Estimated by a model fitted to DFT

ML-estimated HSE run on ZnTe in F-43m, Ru migration by the interstitial mechanism, zinc-blende, charge +4 finished: migration barrier = 1.49 eV